{"compound": "Zr3GaBiAs", "space_group": "#66", "method": "ML-r2SCAN meta-GGA", "elastic constant (C44) [GPa]": 59}
{"compound": "MgNb5Ge3", "space_group": "#160", "method": "ML-r2SCAN meta-GGA", "cohesive energy [eV/atom]": 5.4}
{"compound": "BaMgAu2In", "space_group": "#119", "method": "ML-r2SCAN meta-GGA", "interband ε2 (0.5 eV)": 61}
{"compound": "ZrPd2Cu", "space_group": "#123", "method": "ML-r2SCAN meta-GGA", "interband ε2 (5 eV)": 10}
{"compound": "InTiVO4", "space_group": "#74", "method": "ML-HSE06 hybrid DFT", "birefringence": 0.22}
{"compound": "Hf2PtMg", "space_group": "#123", "method": "ML-r2SCAN meta-GGA", "lowest plasmon [eV]": 14}
{"compound": "Zn4Ga3Fe4Rh9", "space_group": "#15", "method": "ML-r2SCAN meta-GGA", "spin polarisation at Fermi level [%]": -20}
{"compound": "LiCaCl2O6F", "space_group": "Imma", "method": "ML-r²SCAN shifted to the HSE06 gap", "birefringence at long wavelengths": 0.14}
{"compound": "Cs2Te", "space_group": "#62", "method": "ML-HSE06 hybrid DFT", "predicted least direct gap [eV]": 2.8}
{"compound": "Ta2NbAlB2N2", "space_group": "#160", "method": "ML-r2SCAN meta-GGA", "elastic constant (C12) [GPa]": 151}
{"compound": "NaSrF3", "space_group": "#62", "system": "v_F", "method": "ML-r²SCAN with HSE06 band edges", "remark": "further charges may be stable", "transition level below conduction band (0/-1) [eV]": 0.7}
{"compound": "KGdZnMoO6", "space_group": "#4", "system": "T = 300 K", "method": "ML-r2SCAN meta-GGA", "median lifetime (heat carriers) [ps]": 8}
{"compound": "amorphous Zr0.74La0.26O0.994N0.584", "method": "ML-r²SCAN+rVV10", "remark": "a learned potential made the glass", "mean coordination of the cations": 6.0}
{"compound": "Ta6GaSnOs2W2", "space_group": "P4/nmm", "method": "ML-r²SCAN+rVV10", "reflectance (633 nm) [%]": 55}
{"compound": "NaMnRbBr4", "space_group": "#11", "method": "ML-r²SCAN+rVV10 shifted to the HSE06 gap", "direct absorption at 589 nm [per μm]": 0}
{"compound": "Ag(001) on Re-ended ReB2(0001) (rhenium diboride structure)", "method": "ML-r²SCAN+rVV10", "spacing [Å]": 2.4}